Machine-learning estimates, not calculations

At the ML-predicted HSE level, F on As's site next to Zn on Ga's site in zinc-blende GaAs (F-43m) (remark: shallow levels aren't counted) shows a transition level above valence band (+1/-1) of 1.06 eV. At the ML-estimated HSE level, a Nb_Hf-Na_i pair in monoclinic HfO2 (P2_1/c, #14) (remark: shallow levels aren't counted) shows a transition level above valence band (+1/0) of 4.17 eV. At the ML-HSE level, Re on C's site next to S on C's site in 4H-SiC (P63mc) (remark: shallow levels aren't counted) shows a transition level above valence band (+2/+1) of 1.9 eV. According to ML-predicted HSE, a defect pair of O substituting for N and the vanadium interstitial in beta-Si3N4 (P6_3/m, #176) (remark: shallow levels aren't counted) has a transition level above valence band (-2/-3) of 5.6 eV. According to ML-predicted HSE, a Mn_Ga-Na_i pair in GaN (remark: shallow levels aren't counted) has a transition level above valence band (+1/0) of 1.14 eV. At the ML-predicted HSE level, a Mg_Zn-Ni_i pair in ZnO (remark: shallow levels aren't counted) shows a transition level above valence band (+2/+1) of 0.91 eV. At the estimated HSE level, Br on O's site next to interstitial C in α-Al2O3 (R-3c) (remark: shallow levels aren't counted) shows a transition level above valence band (-1/-3) of 7.85 eV. According to ML-predicted HSE, P on O's site next to Si on Zr's site in monoclinic ZrO2 (P21/c) (remark: shallow levels aren't counted) has a transition level above valence band (+7/+5) of 1.23 eV.